Rough figures, taken from calculations and perturbed at random.

Estimated electron barrier height for Ru2Si on silicon(001), with Ba segregation (remark: this method failed its lab check) (approximate r2SCAN with HSE06 band edges): 0.02 eV.
With approximate r2SCAN with HSE06 band edges, the electron barrier height for LaCu2 on Ge(001) (remark: this method failed its lab check) is about 0.4 eV.
Here the electron barrier height for TaPd2 on AlGaN2(0001) (remark: this method failed its lab check) is given by approximate r2SCAN with HSE06 band edges as about 1.00 eV.
Estimated electron barrier height for P42/mnm CoGa3(001) on F-43m CdS(110) (remark: this method failed a lab check: a barrier's change between two metals on one substrate) (approximate r2SCAN+rVV10 with HSE06 band edges): -0.1 eV.
Within the approximate r2SCAN+rVV10 with HSE06 band edges approximation, the electron barrier height for a rhodium(111) contact to single-layer indium monoselenide (remark: this method failed a lab check: a barrier's change between two contacts, against spectra) takes the value about 0.68 eV.
The entry for Ni(111) on CaMoO4(001) (scheelite structure) records the approximate r2SCAN+rVV10 with HSE06 band edges electron barrier height as 0.8 eV.
